Estimates, from a fitted model

Columns: ML-estimated work function [eV]; ML-estimated highest optical phonon frequency [cm⁻¹]; ML-estimated Debye temperature θ_D [kelvins]
Nd0.1Pr0.9B5.87, 2.93 1214 676
RbCa2I3Br2, 4.01 205 124
V2(NO3)3, 5.85 1614 273
Sn0.8Ge0.2, 4.42 211 214
LaN2, 2.74 1295 391
TbCr3, 3.47 293 340
AlBH6Br3O, 4.89 3011 171
RbLiI2 (Cmcm), 3.89 218 129
GeH5CI1.68Br1.32N2, 4.97 2815 162
CuDy2O4, 5.04 578 382
Bi0.97Pr0.03OCl (No. 186), 5.35 497 201
SnH5CN2Cl3, 5.00 3040 200
Zn1.67Sn0.33C2, 4.60 1093 413
LaCd2Ni2, 3.69 215 205
CaCr3H6SnCl3, 4.23 1612 274
La2C2.775N0.25, 2.49 1346 337
MgCo2Se4, 4.95 301 278
La0.1Ba0.9B6, 3.12 1146 760
Cr7S8, 4.95 336 310
SrIn2Se3.76S0.24 (No. 227), 4.74 267 191
Sb0.21Bi1.79Se1.15Te1.85, 5.09 158 167
La0.25Y0.75, 3.15 144 201
Ti3Ga5, 4.13 287 434
In2Cu, 4.33 169 227